Machine-learning estimates, not calculations

Fm-3m Pd(111) on Im-3m Nb(100) by ML-r2SCAN+rVV10 → work of separation 4.81 J/m²